Surrogate-model predictions

{"formula": "monoclinic Al2O3(100) with a cubic Cr(100) overlayer", "xc": "ML-r2SCAN+rVV10", "remark": "this method failed a lab check: work of separation", "work of separation [J/m²]": 1.28}
{"formula": "cubic VTc(111) with an orthorhombic YSi(010) overlayer", "xc": "ML-r2SCAN+rVV10", "work of separation [J/m²]": 3.19}